Learned estimates of DFT results for materials that may not exist:

We ran ML-r2SCAN+rVV10 on HoSI(0001) [R-3m] covered by GeSe(100) [Pnma] (remark: this method failed a lab check) and found that its work of separation per unit area is 0.22 J/m^2.
We ran ML-r2SCAN+rVV10 on SrGa2Te4(010) [Cccm] covered by MoP(10-10) [P-6m2] (remark: this method failed a lab check) and found that its work of separation per unit area is 0.48 J/m^2.
When ZrB2(10-11) [P6/mmm] covered by NiSb(0001) [P6_3/mmc] is calculated with ML-r2SCAN+rVV10 (remark: this method failed a lab check), the work of separation per unit area is 3.57 J/m^2.
When MgB9N(0001) [R-3m] covered by AgAlSe2(101) [I-42d] is calculated with ML-r2SCAN+rVV10 (remark: this method failed a lab check), the work of separation per unit area is 1.42 J/m^2.
When Ca3BiN(100) [Pm-3m] covered by ZnS(100) [F-43m] is calculated with ML-r2SCAN+rVV10 (remark: this method failed a lab check), the work of separation per unit area is 1.52 J/m^2.
We ran ML-r2SCAN+rVV10 on Cu2HgSiS4(110) [Pmn2_1] covered by Hf(0001) [P6_3/mmc] (remark: this method failed a lab check) and found that its work of separation per unit area is 2.72 J/m^2.
We ran ML-r2SCAN+rVV10 on CoCr2O4(110) [Fd-3m] covered by TiO2(112) [I4_1/amd] (remark: this method failed a lab check) and found that its work of separation per unit area is 2.32 J/m^2.
When BaSnF6(11-20) [R-3] covered by 6H SiC(0001)B is calculated with ML-r2SCAN+rVV10 (remark: this method failed a lab check), the work of separation per unit area is 1.31 J/m^2.
We ran ML-r2SCAN+rVV10 on R-3m Bi2Se3(0001) on Im-3m Ta(111), fit 2 (remark: this method failed a lab check) and found that its work of separation per unit area is 2.99 J/m^2.
When ThIr5(10-10) [P6/mmm] covered by Ni3N(11-21) [P6_322] is calculated with ML-r2SCAN+rVV10 (remark: this method failed a lab check), the work of separation per unit area is 4.11 J/m^2.
When TiW(111) [Fd-3m] [bcc (111)] covered by CdO(100) [Fm-3m] is calculated with ML-r2SCAN+rVV10 (remark: this method failed a lab check), the work of separation per unit area is 3.70 J/m^2.
We ran ML-r2SCAN+rVV10 on TlInTe2(100) [I4/mcm] covered by Pr2O2S(0001) [P-3m1] (remark: this method failed a lab check) and found that its work of separation per unit area is 0.28 J/m^2.
When P63/mmc Hf(10-11) on R-3m NaInSe2(01-12) is calculated with ML-r2SCAN+rVV10 (remark: this method failed a lab check), the work of separation per unit area is 2.48 J/m^2.
We ran ML-r2SCAN+rVV10 on TiIr3(111) [Pm-3m] covered by Pt(111) [Fm-3m] (remark: this method failed a lab check) and found that its work of separation per unit area is 5.33 J/m^2.
When Ca4Al6O13(100) [I-43m] covered by VNi3(001) [I4/mmm] is calculated with ML-r2SCAN+rVV10 (remark: this method failed a lab check), the work of separation per unit area is 1.31 J/m^2.
When I4/mcm W5Si3(101) on I-42d ZnGeAs2(101) is calculated with ML-r2SCAN+rVV10 (remark: this method failed a lab check), the work of separation per unit area is 2.35 J/m^2.